ML-r2SCAN+rVV10 with HSE06 band edges gives Sn on Ga's site in CdGaSbSe [R3m] (remark: further charges may be stable) a transition level ε(0/+1) measured from the VBM of 0.96 eV. ML-r2SCAN predicts that amorphous Al₀.₄Hf₀.₃₃Sr₀.₂₇O₁.₅₃ (remark: a learned potential made the glass) has a static relative permittivity εr of 12.6. ML-r2SCAN predicts that Ti₄CaLi₂O₁₁ [C2/m] has a CBM effective mass of 3.5 mₑ. ML-r2SCAN+rVV10 predicts that amorphous Ta₀.₅₇Hf₀.₃₉Na₀.₀₄O₂.₂₃ (remark: a learned potential made the glass) has a mass density (ρ) of 8.20 g cm⁻³.